Task: estimate the ML-r2SCAN+U+rVV10 result for Ga2SiO4 (P4122).
Answer: modulus of elasticity in shear 71 GPa

Q: What does an ML model of the study of adsorption in HSE06 (starting from r2SCAN's structures) give for a (105)-oriented surface of zircon gadolinium vanadate?
A: The HSE06 adsorption energy of H2O is -0.84 eV.